Estimates from a network trained on simulations for known or invented materials (not first-principles results).

We ran ML-r²SCAN on Sr4AuSb2 (space group #139) and found that its RMS Fermi velocity is 4.03 ×10⁵ m/s. We ran ML-r²SCAN on Pt2CuAg (space group #20) and found that its RMS Fermi velocity is 6.85 ×10⁵ m/s. When HfTiNi2Ge4 (space group P4mm) is calculated with ML-r²SCAN, the RMS Fermi velocity is 3.63 ×10⁵ m/s. When ScIn4Ga2 (space group #136) is calculated with ML-r²SCAN, the RMS Fermi velocity is 6.87 ×10⁵ m/s. When Sr2NiGa3 (space group #25) is calculated with ML-r²SCAN, the RMS Fermi velocity is 5.21 ×10⁵ m/s. We ran ML-r²SCAN on Sc3V11C12 (space group #2) and found that its RMS Fermi velocity is 2.26 ×10⁵ m/s. When Ba6CrIn2Si9Pd12 (space group #156) is calculated with ML-r²SCAN, the RMS Fermi velocity is 3.87 ×10⁵ m/s. We ran ML-r²SCAN on Zr3Ni4Ge2 (space group #189) and found that its RMS Fermi velocity is 2.45 ×10⁵ m/s. When ZrTaNb4Sn2 (space group P-4m2) is calculated with ML-r²SCAN, the RMS Fermi velocity is 2.60 ×10⁵ m/s. We ran ML-r²SCAN on ZrSc8Nb2SiNi2W (space group #25) and found that its RMS Fermi velocity is 1.94 ×10⁵ m/s. When TaMn3Pd12 (space group P4/mmm) is calculated with ML-r²SCAN, the RMS Fermi velocity is 3.75 ×10⁵ m/s. When BaZn8 (space group #139) is calculated with ML-r²SCAN, the RMS Fermi velocity is 7.73 ×10⁵ m/s. We ran ML-r²SCAN on Au3Pt3Ag8 (space group #12) and found that its RMS Fermi velocity is 8.6 ×10⁵ m/s. When CaNiAl6 (space group #123) is calculated with ML-r²SCAN, the RMS Fermi velocity is 8.2 ×10⁵ m/s. We ran ML-r²SCAN on Sc6Ga5Ni10Pd4 (space group #47) and found that its RMS Fermi velocity is 2.95 ×10⁵ m/s. We ran ML-r²SCAN on InSiPt (space group #147) and found that its RMS Fermi velocity is 8.9 ×10⁵ m/s.